# Neural-network predictions for materials that may not exist (not first-principles results)

ML-HSE06+D3 run on rhombohedral PbBiTe₃ (space group R3̄, no. 148) finished: formation energy = -0.15 eV per atom
ML-DFT-r2SCAN run on ZrZn3Al2 (space group P4/mmm) finished: formation energy = -0.27 eV per atom
ML-r2SCAN+U+rVV10 run on monoclinic Tl₉V₃MoBr₂Cl₂₀ (space group C2/m, no. 12) finished: formation energy = -1.28 eV per atom
ML-DFT-r2SCAN run on V4IrGe (space group P4/mmm) finished: formation energy = -0.37 eV per atom
ML-r2SCAN+rVV10 run on orthorhombic AlH₂SBr₃ (space group Pmn2₁, no. 31) finished: formation energy = -0.79 eV per atom
ML-DFT-r2SCAN run on orthorhombic Nb₂Ni₃Rh₃ (space group Pmmm, no. 47) finished: formation energy = -0.41 eV per atom
ML-DFT-r2SCAN run on monoclinic Sc₈Ru₂N₇ (space group P2₁/c, no. 14) finished: formation energy = -1.76 eV per atom
ML-DFT-r2SCAN run on tetragonal Sr₄La₈Mg₉Pd₂Rh (space group P4/mmm, no. 123) finished: formation energy = -0.25 eV per atom